Surrogate-model predictions

* 3C-silicon carbide, complex of a gold substitutional on carbon and vanadium in an interstitial position: estimated hybrid DFT (HSE06) (remark: shallow levels aren't counted) (1−/0) CTL above the VBM 1.92 eV
* wurtzite zinc oxide, complex of a titanium substitutional on zinc and beryllium in an interstitial position: ML-hybrid DFT (HSE06) binding energy of the complex (Ti_Zn¹⁺ + Be_i²⁺ + e⁻ -> (Ti_Zn-Be_i)²⁺, energy cost of separating the pair) -0.52 eV
* α-alumina (R-3c, No. 167), complex of a fluorine substitutional on oxygen and a lithium substitutional on aluminum: estimated hybrid DFT (HSE06) binding energy of the complex (F_O¹⁺ + Li_Al¹⁻ -> (F_O-Li_Al)⁰, energy cost of separating the pair) 1.18 eV
* β-gallium oxide (C2/m, No. 12), complex of a carbon substitutional on gallium and a sulfur substitutional on oxygen: ML-predicted hybrid DFT (HSE06) binding energy of the complex (neutral pair from neutral constituents, energy cost of separating the pair) 1.08 eV
* bixbyite In2O3 (Ia-3), Be on In's site next to interstitial Na: surrogate hybrid DFT (HSE06) binding energy of the complex (Be_In⁰ + Na_i¹⁺ -> (Be_In-Na_i)¹⁺, energy cost of separating the pair) 0.58 eV
* hafnium oxide (HfO2) (Pca21, No. 29), complex of a copper substitutional on hafnium and iron in an interstitial position: surrogate hybrid DFT (HSE06) (remark: shallow levels aren't counted) (1+/2+) CTL above the VBM 1.34 eV
* zincblende gallium arsenide (F-43m, No. 216), complex of a sodium substitutional on gallium and a silicon substitutional on gallium: ML-predicted hybrid DFT (HSE06) (remark: shallow levels aren't counted) (1−/0) CTL below the CBM 1.24 eV
* boron arsenide (BAs) (F-43m, No. 216), boron-vacancy-assisted migration of boron-site carbon, zinc-blende, charge state -2: estimated hybrid DFT (HSE06) migration barrier 3.62 eV
* CuAu-I ordered As2GaIn, complex of an aluminum substitutional on gallium and an yttrium substitutional on indium, chemically ordered alloy: ML-hybrid DFT (HSE06) binding energy of the complex (Al_Ga⁰ + Y_In⁰ -> (Al_Ga-Y_In)⁰, energy cost of separating the pair) -0.06 eV
* IGZO (InGaZnO4) (P2/m, No. 10), complex of a lutetium substitutional on indium and the zinc vacancy, chemically ordered alloy: ML-predicted hybrid DFT (HSE06) binding energy of the complex (neutral pair from neutral constituents, energy cost of separating the pair) 0.1 eV
* hafnium silicate (HfSiO4) (I41/amd, No. 141), complex of a gallium substitutional on hafnium and a strontium substitutional on silicon: estimated hybrid DFT (HSE06) binding energy of the complex (Ga_Hf¹⁻ + Sr_Si⁰ -> (Ga_Hf-Sr_Si)¹⁻, energy cost of separating the pair) 1.49 eV
* c-silicon, complex of chlorine in an interstitial position and nickel in an interstitial position: ML-hybrid DFT (HSE06) binding energy of the complex (Cl_i⁰ + Ni_i⁰ -> (Cl_i-Ni_i)⁰, energy cost of separating the pair) 0.32 eV
* α-quartz silica (P3221, No. 154), complex of a beryllium substitutional on silicon and a germanium substitutional on silicon: ML-predicted hybrid DFT (HSE06) binding energy of the complex (Be_Si¹⁺ + Ge_Si⁰ -> (Be_Si-Ge_Si)¹⁺, energy cost of separating the pair) 0.29 eV
* zinc-blende CdTe (F-43m), As on Te's site next to C on Te's site: estimated hybrid DFT (HSE06) binding energy of the complex (neutral pair from neutral constituents, energy cost of separating the pair) 0.52 eV
* monoclinic zirconia (P21/c, No. 14), complex of an aluminum substitutional on zirconium and a sodium substitutional on zirconium: ML-predicted hybrid DFT (HSE06) binding energy of the complex (Al_Zr¹⁻ + Na_Zr¹⁻ -> (Al_Zr-Na_Zr)²⁻, energy cost of separating the pair) 1.01 eV
* germanium (Ge) (Fd-3m, No. 227), germanium-vacancy-assisted migration of germanium-site iron, diamond-cubic, charge state -1: ML-predicted hybrid DFT (HSE06) migration barrier 0.91 eV
* rutile tin dioxide, complex of an aluminum substitutional on tin and a selenium substitutional on oxygen: ML-hybrid DFT (HSE06) binding energy of the complex (Al_Sn¹⁺ + Se_O²⁺ -> (Al_Sn-Se_O)³⁺, energy cost of separating the pair) 3.03 eV
* wurtzite gallium nitride, complex of chromium in an interstitial position and fluorine in an interstitial position: estimated hybrid DFT (HSE06) (remark: shallow levels aren't counted) (1+/2+) CTL above the VBM 0.8 eV
* 2H-molybdenum disulfide (P63/mmc, No. 194), complex of a rhenium substitutional on molybdenum and a tin substitutional on molybdenum: ML-predicted hybrid DFT (HSE06) binding energy of the complex (n-type limit, EF = Ec, energy cost of separating the pair) 0.41 eV
* zincblende GeSi, complex of the germanium vacancy and potassium in an interstitial position, chemically ordered alloy: ML-hybrid DFT (HSE06) (remark: shallow levels aren't counted) (2−/1−) CTL above the VBM 0.81 eV
* LiTaO3 (R3c), N migration by the vacancy mechanism, rhombohedral, on O's site, paired with a vacancy of O, charge +3: estimated DFT (r2SCAN) migration barrier 1.74 eV
* rocksalt magnesium oxide, complex of an arsenic substitutional on magnesium and fluorine in an interstitial position: ML-hybrid DFT (HSE06) binding energy of the complex (As_Mg²⁺ + F_i¹⁻ -> (As_Mg-F_i)¹⁺, energy cost of separating the pair) 1.5 eV
* 2H-tungsten disulfide, complex of a scandium substitutional on tungsten and a scandium substitutional on tungsten: surrogate hybrid DFT (HSE06) (remark: shallow levels aren't counted) (4−/3−) CTL below the CBM 0.03 eV
* rhombohedral lanthanum aluminate, complex of a copper substitutional on aluminum and a fluorine substitutional on oxygen: ML-predicted hybrid DFT (HSE06) binding energy of the complex (Cu_Al¹⁺ + F_O¹⁺ -> (Cu_Al-F_O)²⁺, energy cost of separating the pair) 0.16 eV
* wurtzite aluminum nitride (P63mc, No. 186), complex of a tantalum substitutional on aluminum and a zinc substitutional on aluminum: surrogate hybrid DFT (HSE06) binding energy of the complex (Ta_Al²⁺ + Zn_Al¹⁻ -> (Ta_Al-Zn_Al)¹⁺, energy cost of separating the pair) 1.17 eV
* disilicon dinitride oxide (Si2N2O) (Cmc21, No. 36), complex of a carbon substitutional on nitrogen and an yttrium substitutional on silicon: estimated hybrid DFT (HSE06) binding energy of the complex (C_N⁰ + Y_Si¹⁺ -> (C_N-Y_Si)¹⁺, energy cost of separating the pair) 0.9 eV